# Predictions of a model fitted to DFT for possibly hypothetical materials (not simulated directly)

ML-r²SCAN+rVV10 gives a film of CuGaO<sub>2</sub>(01-12) (R-3m) on KPrTe<sub>2</sub>(10-14) (R-3m) (remark: this method failed a lab check) a work of separation of 0.7 J/m². ML-DFT-r2SCAN gives Y<sub>7</sub>Te<sub>3</sub>As<sub>2</sub>N<sub>35</sub> [P2<sub>1</sub>/m] (temp. 300 K) an isotopically pure lattice thermal conductivity of 2.0 W/(m K). ML-DFT-HSE06 gives Ba2Ti2O5 [Pmmm] a predicted band gap of 0.0 eV. ML-DFT-r2SCAN gives Nb<sub>2</sub>Bi<sub>24</sub>O<sub>41</sub> [P222] an electronic permittivity of 5.8. ML-DFT-r2SCAN predicts that a (101)-oriented surface of niobium monoboride [P2<sub>1</sub>] has a work function of 4.0 eV. ML-r²SCAN+rVV10 gives a (110)-oriented surface of Ce<sub>2</sub>Ac<sub>2</sub>O<sub>7</sub> [Fd-3m] a surface energy of 1.2 J/m². ML-r²SCAN with HSE06 band edges predicts that B vacancy in BP [F-43m] (remark: further charges may be stable) has a transition level above valence band (+1/0) of 0.4 eV. ML-r²SCAN+rVV10 gives a film of Pt<sub>2</sub>Si<sub>3</sub>(0001) (P6<sub>3</sub>/mmc) on NdGa<sub>2</sub>(10-11) (P6/mmm), coincidence cell 2 (remark: this method failed a lab check) a work of separation of 2.4 J/m².